Estimated by a model fitted to DFT

surrogate r2SCAN+rVV10 run on orthorhombic Zn2PN3(100) on top of orthorhombic AlGaN2(100) [wurtzite (11-20)] finished: ideal work of separation = 4.06 J/m²
surrogate r2SCAN+rVV10 run on Ir(111) on LaScO3(001) (orthorhombic perovskite structure) (remark: this method failed a lab check: a work of adhesion's change between two substrates) finished: ideal work of separation = 1.54 J/m²